Surrogate-model predictions

We ran surrogate r²SCAN+rVV10 on YGe(010) on a Pd3Te2(110) substrate and found that its work of separation is 2.44 J/m².

When Cc Cu2GeS3(010) on I41/a SrMoO4(112) is calculated with surrogate r²SCAN+rVV10, the work of separation is 0.49 J/m².

We ran surrogate r²SCAN+rVV10 on ferroelectric orthorhombic HfO2(110) on a MgTe2(110) substrate and found that its work of separation is 1.02 J/m².

When In(001) on an Y5Ge3(10-10) substrate is calculated with surrogate r²SCAN+rVV10, the work of separation is 2.04 J/m².

We ran surrogate r²SCAN+rVV10 on the Li(110)–OsB2(110) interface (remark: this method has passed no lab check, and failed one on pairs that react) and found that its work of separation is 2.7 J/m².

When Pnma NiGe(101) on P63mc BeO(11-20) is calculated with surrogate r²SCAN+rVV10 (remark: this method failed a lab check: work of separation), the work of separation is 0.72 J/m².

When Pt6Si5(001) on a SrAgP(10-10) substrate is calculated with surrogate r²SCAN+rVV10 (remark: this method failed a lab check: work of separation), the work of separation is 1.4 J/m².

When MgAu(110) on a HoTl(111) substrate is calculated with surrogate r²SCAN+rVV10, the work of separation is 1.73 J/m².

When the Rh(001)–RhSi(001) interface is calculated with surrogate r²SCAN+rVV10 (remark: this method has passed no lab check, and failed one on pairs that react), the work of separation is 4.05 J/m².

When Pt(100) on a Zr5Si3(0001) substrate is calculated with surrogate r²SCAN+rVV10, the work of separation is 5.8 J/m².

When Im-3m W(110) on I4/mcm Ta2Si(211) is calculated with surrogate r²SCAN+rVV10, the work of separation is 5.59 J/m².

When Au(111) on a NiS(11-20) substrate is calculated with surrogate r²SCAN+rVV10, the work of separation is 1.23 J/m².

We ran surrogate r²SCAN+rVV10 on the Ce(001)–AlN(11−20) interface (remark: this method failed its lab check) and found that its work of separation is 2.17 J/m².

We ran surrogate r²SCAN+rVV10 on Ti2O(0001) on a CaF2(111) substrate (remark: this method failed a lab check: work of separation) and found that its work of separation is 1.03 J/m².

We ran surrogate r²SCAN+rVV10 on Pm-3m YMg(110) on F-43m InSb(110) (remark: this method failed a lab check: work of separation) and found that its work of separation is 1.66 J/m².

When ThNi2(0001) on a Nb(111) substrate is calculated with surrogate r²SCAN+rVV10, the work of separation is 4.23 J/m².